README: all listed values are machine-learned estimates of what the stated method would give and should not be cited as calculations or measurements. Some random noise has been added.

The short answer is that the ML-r²SCAN+rVV10 work of adhesion (energy per area to part the interface into relaxed surfaces, leaving the impurity where the energy is lower) for Al-terminated 211 MAX-structured Ti₂AlN(0001) coated with Pb(001), with 1.2e15 nitrogen atoms per square centimetre at the boundary (remark: this method has passed no lab check, and failed one on pairs that react) is 0.9 J m-2.
At the ML-HSE06 level, the binding energy (neutral pair from neutral constituents, isolated defects minus complex) for Pt in an interstitial position neighboring a Cd atom occupying a Ga lattice site in GaN is 2.8 eV.
For a system consisting of the Re(0001)/tungsten carbide-structured MoC(10-10) boundary decorated with 11.0 atoms of zirconium per square nanometre (remark: not checked against measurements), the ML-r2SCAN relaxed separation energy per unit area is about 4.5 J m-2.
The ML-HSE06 functional places the pairing energy (positive if bound) for neutral defects for a F_Ge-Feᵢ pair in diamond-cubic Ge at 2.36 eV.
